{"compound": "CuAuSn3", "space_group": "P-1", "system": "(-112) surface", "method": "an ML model of the study of adsorption in HSE06+D4 (starting from r2SCAN's structures)", "E_ads(H) from HSE06+D4 [eV]": 0.15}
{"compound": "Ba-Sr-Zn compound BaSrZn", "space_group": "I4mm", "system": "(1 0 0) surface", "method": "an ML model of the study of adsorption in HSE06+D4 (starting from r2SCAN's structures)", "E_ads(Cl) from HSE06+D4 [eV]": -3.06}
{"compound": "titanium tritelluride(1 1 2) surface", "space_group": "Cmcm", "method": "an ML model of the study of adsorption in HSE06+D4 (starting from r2SCAN's structures)", "E_ads(N) from HSE06+D4 [eV]": 0.96}
{"compound": "TiCu₂GeC₂(10-10) surface", "space_group": "P6₃/mmc", "method": "ML-RPBE", "N adsorption energy (RPBE) [eV]": 0.38}
{"compound": "calcium molybdenum arsenide Ca₂Mo₃As₃", "space_group": "P-6m2", "system": "(21-30) surface", "method": "an ML model of the study of adsorption in HSE06 (starting from r2SCAN's structures)", "ΔE_ads(CO) at the HSE06 level [eV]": -1.43}
{"compound": "hafnium iron phosphide HfFe₃P₂", "space_group": "C2/m", "system": "(3 1 1) surface", "method": "an ML model of the study of adsorption in HSE06+D4 (starting from r2SCAN's structures)", "E_ads of CO (HSE06+D4) [eV]": -2.49}
{"compound": "zirconium digermanide(1 1 1) surface", "space_group": "Fd-3m", "method": "ML-RPBE", "Cl adsorption energy (RPBE) [eV]": -1.25}
{"compound": "plutonium titanium nitride Pu₂TiN", "space_group": "P6₃/mmc", "system": "(0001) surface", "method": "an ML model of the study of adsorption in HSE06+D4 (starting from r2SCAN's structures)", "E_ads(N) from HSE06+D4 [eV]": -2.55}
{"compound": "Y-Mg-Zn compound Y₆MgZn₂", "space_group": "Immm", "system": "(1 0 5) surface", "method": "ML-r2SCAN", "r²SCAN ΔE_ads(O) [eV]": -3.88}
{"compound": "Ba-La-Zn-Pt compound Ba₃LaZn₃Pt₅", "space_group": "C2", "system": "(2 1 0) surface", "method": "ML-r2SCAN", "r²SCAN ΔE_ads(N) [eV]": -0.15}
{"compound": "Hf-Zn-Ca compound Hf₂ZnCa₆", "space_group": "Cmmm", "system": "(0 1 0) surface", "method": "an ML model of the study of adsorption in HSE06 (starting from r2SCAN+rVV10's structures)", "DFT-HSE06 adsorption energy of atomic oxygen [eV]": -2.77}
{"compound": "zinc gallium tin nitride ZnGa₂SnN₄", "space_group": "Pmn2₁", "system": "(0 1 0) surface", "method": "ML-RPBE", "CH₃ adsorption energy (RPBE) [eV]": 0.53}
{"compound": "Ti-Cr-Co compound TiCr₂Co₉", "space_group": "R3m", "system": "(0001) surface", "method": "ML-RPBE", "OOH adsorption energy (RPBE) [eV]": 2.68}
{"compound": "Pt-Zn-Al compound Pt₆ZnAl₅", "space_group": "P-3m1", "system": "(11-20) surface", "method": "an ML model of the study of adsorption in HSE06 (starting from r2SCAN's structures)", "DFT-HSE06 adsorption energy of atomic hydrogen [eV]": -0.33}
{"compound": "Ti4AlBi2", "space_group": "I4/mcm", "system": "(100) surface", "method": "ML-RPBE", "OH adsorption energy (RPBE) [eV]": -2.02}
{"compound": "Ca-Mg-Zn compound Ca₇MgZn₂", "space_group": "I4/mmm", "system": "(1 1 6) surface", "method": "ML-RPBE", "N adsorption energy (RPBE) [eV]": -1.44}